Estimates, from a fitted model

# ML-estimated volume per atom [Å³]; ML-estimated energy of formation [eV/atom]; ML-estimated melting point [K]
Li₁.₄Na₀.₆MnS₂O₈ | 11.91, -2.00, 993
Co₀.₁₅Mn₀.₈₅ (P4₁32) | 12.62, -0.08, 1405
NaH₄Pd₂CrO₃F₂ | 10.62, -1.48, 892
Mn₂KAs₂HO₉ | 12.92, -1.77, 1119
Cu₇ZnKTe₂Br₉O₈ | 21.5, -0.87, 839
ReAl₃O₈ (P2₁/c) | 9.43, -2.74, 1766
K2Pt | 32.0, -0.11, 921
PdTiSi | 14.73, -0.86, 1928
Bi₃ErHO₆ | 14.69, -1.77, 1254
B₂C₀.₉₈N₀.₀₂Co₂Tm | 10.58, -0.50, 1930
MoS₂O₉ | 13.83, -1.50, 510
Nb₂SrK₂S₇ | 25.6, -1.44, 1172
AgCs₂Sb | 41.0, -0.45, 838
Al₂Sr₃P₆H₆O₁₈ | 12.04, -2.43, 1004
PtPrSi (I4/mmm) | 21.0, -1.15, 1945
Al₇Mn₈Pr₂₁C₁₂ | 21.1, -0.41, 1470
InH₇C₃S₂ | 12.35, -0.09, 424
LaCs2O3 | 23.5, -2.37, 1431
PtNiBaC₈F₁₀ | 15.66, -1.40, 666
Ca₃S₂O₉ | 12.70, -2.62, 1447
Sr2SiB2O7 | 11.16, -3.21, 1679
W₃ScNaO₈ (P3m1) | 11.50, -2.45, 1791
Mg₂AsO₄F | 11.29, -2.67, 1671
I₀.₉₉Br₀.₀₁ | 43.2, -0.03, 373
CrCa₉H₇O₃ | 16.27, -1.31, 1239
Fe₆ZrBa₁₀O₁₈F₆ | 15.75, -2.92, 1676
Sr₅P₃Cl | 28.3, -1.51, 1682
Yb2Ge2Os | 20.0, -0.67, 1615
Eu₅Li₆B₉ | 16.21, -0.32, 1295
SbS₂F₆ | 17.99, -1.76, 357
Ga₄SmNaSe₈ | 25.1, -1.08, 1167
RbMg4P3 | 23.9, -0.82, 1568